Machine-learning estimates, not calculations

ML-estimated r2SCAN run on SiC in P63mc, N migration by the interstitial mechanism, 4H, charge +3 finished: migration barrier = 1.63 eV
ML-predicted r2SCAN run on α-quartz SiO2, Ge interstitial, q = -2 finished: kinetic barrier to long-range diffusion = 0.93 eV
ML-predicted HSE06 run on bixbyite In2O3 in Ia-3, hafnium replacing an indium atom next to a manganese atom at an interstitial site finished: neutral complex dissociation energy = 0.04 eV
ML-predicted HSE06 run on cubic AlAs, Cl_As-Si_Al pair (remark: shallow levels aren't counted) finished: transition level above valence band (+2/+1) = 0.74 eV